{"formula": "PbTe", "sg": "Fm-3m", "case": "Li on Pb's site", "xc": "ML-r2SCAN+rVV10 with HSE06 band edges", "remark": "further charges may be stable", "transition level above valence band (0/-1) [eV]": 0.00}
{"formula": "P4/mmm TiAl(110) on Im-3m Nb(110)", "xc": "ML-r2SCAN+rVV10", "remark": "this method failed a lab check", "work of separation [J/m²]": 3.73}
{"formula": "triclinic C₂₀H₂₀S₂(101̄) slab", "sg": "P1̄, #2", "xc": "ML-r2SCAN+rVV10", "ionization potential [eV]": 4.77}
{"formula": "cubic CaCd₇Te₈", "sg": "F4̄3m, #216", "case": "V_Ca, in the growth that favours it most", "xc": "ML-r2SCAN+rVV10 with HSE06 band edges", "remark": "further charges may be stable", "formation energy with Fermi level in mid gap [eV]": 1.26}
{"formula": "rhombohedral Mn₃Ge₂", "sg": "R3̄, #148", "xc": "ML-DFT-r2SCAN", "plasma frequency [eV]": 2.51}
{"formula": "ScPt on InGaP2(110)", "xc": "ML-r2SCAN with HSE06 band edges", "remark": "this method failed a lab check", "electron barrier [eV]": 0.69}
{"formula": "GaAsSb (Sb content 37.5%)/AlAsP (P content 87.5%) heterostructure on a (001) InP substrate", "xc": "ML-HSE06 + SOC", "remark": "this method failed a lab check", "hole barrier from the first layer into the second [eV]": 0.97}
{"formula": "monoclinic BiInTe", "sg": "C2/m, #12", "case": "V_In⁰, In-rich", "xc": "ML-r2SCAN+rVV10", "defect formation energy [eV]": 1.59}
{"formula": "monoclinic La₂WO₆(100) slab", "sg": "P2/c, #13", "case": "from the bulk band edges", "xc": "ML-DFT-HSE06", "ionization potential [eV]": 6.70}
{"formula": "TmGa5(OH)6F12", "sg": "P-3", "case": "(01-12) surface", "xc": "ML-DFT-r2SCAN", "remark": "4f levels left out", "ionization potential [eV]": 8.28}
{"formula": "Sn₂₁Y₁₅Sb₂₁Se₄₃ glass", "xc": "ML-r2SCAN+rVV10", "remark": "a learned potential made the glass", "density [g/cm³]": 5.52}
{"formula": "Ta₂₇Ge₁₄Se₄₉S₁₀ glass", "xc": "ML-DFT-r2SCAN", "remark": "a learned potential made the glass", "static dielectric constant": 15.2}
{"formula": "GaSb/HgZnTe (Hg content 18.75%) heterostructure on a (001) GaSb substrate", "xc": "ML-HSE06 + SOC", "remark": "this method failed a lab check", "electron barrier from the first layer into the second [eV]": 0.29}
{"formula": "Ga₂₇Ge₂₁As₈Se₄₄ glass", "xc": "ML-r2SCAN+rVV10", "remark": "a learned potential made the glass", "Young's modulus [GPa]": 43.2}
{"formula": "Sr₂TiO₄ (001)/CrN (100)", "xc": "ML-r2SCAN+rVV10 with HSE06 band edges", "valence offset (film less substrate) [eV]": -2.49}
{"formula": "Cmcm YGe3(010) on C2/m Ga2O3(100)", "xc": "ML-r2SCAN+rVV10", "remark": "this method failed a lab check", "work of separation [J/m²]": 1.70}
{"formula": "tetragonal Li₂ZnGeSe₄", "sg": "I4̄, #82", "case": "Ge_Zn", "xc": "ML-DFT-HSE06", "remark": "further charges may be stable", "transition level above valence band (+1/0) [eV]": 1.34}
{"formula": "NbSi₂/ZnO (0001) interface", "xc": "ML-r2SCAN with HSE06 band edges", "remark": "this method failed a lab check", "electron barrier [eV]": -0.67}
{"formula": "β-AlGaO3/β-Ga2O3 on β-Al0.25In0.25Ga1.5O3(−201)", "xc": "an ML model of a dielectric-dependent hybrid + SOC", "remark": "this method failed a lab check", "electron barrier from the first layer into the second [eV]": -0.81}
{"formula": "orthorhombic Sc₅Sn₄(201) slab", "sg": "Cmce, #64", "xc": "ML-DFT-r2SCAN", "work function [eV]": 4.00}
{"formula": "La0.5Bi0.5Sc0.5Y0.5O3/BaSnO3 on SrHfO3(001)", "xc": "an ML model of a dielectric-dependent hybrid + SOC", "remark": "this method failed a lab check", "hole barrier from the first layer into the second [eV]": 1.44}
{"formula": "MgWO₄ (1̄11)/Ce (111) interface", "xc": "ML-r2SCAN+rVV10", "remark": "this method failed a lab check", "work of separation [J/m²]": 2.14}
{"formula": "Zn2OS", "sg": "R3m", "xc": "ML-DFT-r2SCAN", "shear modulus [GPa]": 38.9}
{"formula": "Bi₃Ca gate on a-Al₂O₃", "xc": "ML-DFT-r2SCAN", "remark": "a learned potential made the glass", "unrelaxed work of separation [J/m²]": 1.18}
{"formula": "Sr3Bi5", "sg": "Cmcm", "xc": "ML-DFT-r2SCAN", "resistivity at 300 K [μΩ cm]": 119}
{"formula": "hexagonal FeAl₆Ge₂", "sg": "P6̄2m, #189", "xc": "ML-DFT-r2SCAN", "plasma frequency [eV]": 4.06}
{"formula": "triclinic Cs₂HgPu₃O₁₂", "sg": "P1̄, #2", "xc": "ML-r2SCAN+U", "mean electron mass [electron masses]": 6.0}
{"formula": "orthorhombic NbW₂Si₆", "sg": "C222, #21", "xc": "ML-DFT-r2SCAN", "energy of formation [eV per atom]": -0.34}
{"formula": "Ca5PtAu2", "sg": "Pbam", "case": "Pt migration by the interstitial mechanism, path: the easiest", "xc": "ML-r2SCAN on a learned potential's paths", "migration barrier [eV]": 0.70}
{"formula": "orthorhombic RbK₂Tl₂H₅", "sg": "Immm, #71", "xc": "ML-r2SCAN+rVV10", "mean electron mass [electron masses]": 0.39}
{"formula": "tetragonal SmAu₄Al₂", "sg": "I4/mmm, #139", "xc": "ML-DFT-r2SCAN", "plasma frequency [eV]": 5.09}
{"formula": "cubic Ca₆TaO₈", "sg": "Fm3̄m, #225", "case": "Ca–Ta antisite pair, charge: 0", "xc": "ML-DFT-r2SCAN", "energy to exchange two nearby atoms [eV]": 2.39}